Estimates from a network trained on simulations for possibly hypothetical materials.

crystal & space group & system & functional & result \\
\hline
IrLa3O6 & No. 148 & at 300 K & ML-r2SCAN & isotopically pure lattice thermal conductivity 5 W/(m K) \\
C8H19AlCl2N2 & No. 4 & - & ML-r²SCAN+rVV10 & energy of formation -0.3 eV/atom \\